Surrogate-model predictions for known or invented materials (not first-principles results)

ML-r2SCAN+rVV10 gives Cs3La3PuS8 in R-3m an electron effective mass of 9.7 m_0.
ML-r2SCAN+U predicts that Ca2Ti3Mn3O13 in P1 has an electron effective mass of 2.74 m_0.
ML-r2SCAN+rVV10 predicts that TeSeO4 in C2/c has an electron effective mass of 1.16 m_0.
ML-r2SCAN+rVV10 predicts that Ca8Cd3O11 in P-3 has an electron effective mass of 0.42 m_0.
ML-r2SCAN predicts that Fr2HfMo3O12 in C2/c has an electron effective mass of 3.5 m_0.
ML-r2SCAN+rVV10 gives As3SbSe6 in Cmc2_1 an electron effective mass of 0.57 m_0.
ML-r2SCAN+U gives Sr4NiO5 in Cmcm an electron effective mass of 6.5 m_0.
ML-r2SCAN+U predicts that ScTi2VO6 in P1 has an electron effective mass of 6.0 m_0.
ML-r2SCAN+rVV10 predicts that KLaS2 in R-3m has an electron effective mass of 0.68 m_0.
ML-r2SCAN predicts that Ba3Bi2O6 in P-1 has an electron effective mass of 1.84 m_0.
ML-r2SCAN+rVV10 predicts that MgZnBeS3 in Cm has an electron effective mass of 0.38 m_0.
ML-r2SCAN gives Tl2Ta2O7Cl2 in C2/m an electron effective mass of 0.47 m_0.
ML-r2SCAN+rVV10 predicts that C36H16N4Se2 in P-1 has an electron effective mass of 3.0 m_0.
ML-r2SCAN gives CaCd3F8 in Aea2 an electron effective mass of 0.48 m_0.
ML-r2SCAN predicts that KSr(NH)(NH2) in P2_1/m has an electron effective mass of 0.42 m_0.
ML-r2SCAN+U gives TlMnGaI6 in Imma an electron effective mass of 0.84 m_0.
ML-r2SCAN predicts that Ta2Te2O11 in Imm2 has an electron effective mass of 0.64 m_0.
ML-r2SCAN+rVV10 predicts that SrAl4Te7 in Pmn21 has an electron effective mass of 0.54 m_0.
ML-r2SCAN+rVV10 predicts that C18H12N2NiO2 in P2_1/c has an electron effective mass of 5.2 m_0.
ML-r2SCAN gives Ba2Al2Te5 in P2_1/c an electron effective mass of 0.80 m_0.
ML-r2SCAN+rVV10 gives Ag2CdCl4 in I-4 an electron effective mass of 0.37 m_0.
ML-r2SCAN+rVV10 gives Tl6BrF5 in C2/m an electron effective mass of 0.44 m_0.
ML-r2SCAN predicts that Y6Zr2Ti6O25 in Fd-3m has an electron effective mass of 1.51 m_0.
ML-r2SCAN gives RbSc2IClF9 in Cmmm an electron effective mass of 2.58 m_0.